compound; theory; remark; volumetric mass density [g/cc]
a-Te-As-S (37 at.% As and 17 at.% S, balance Te); ML-r2SCAN+rVV10; a learned potential made the glass; 4.9
a-Te-Ag-Se-Si (40 at.% Ag, 14 at.% Se and 5 at.% Si, balance Te); ML-r2SCAN+rVV10; a learned potential made the glass; 6.8
amorphous Si75Li13P12 oxide; ML-r2SCAN+rVV10; a learned potential made the glass; 2.3
Co-Fe-Si-B amorphous alloy (25 at.% Fe, 7 at.% Si and 6 at.% B, balance Co); ML-r2SCAN meta-GGA; a learned potential made the glass; 8.1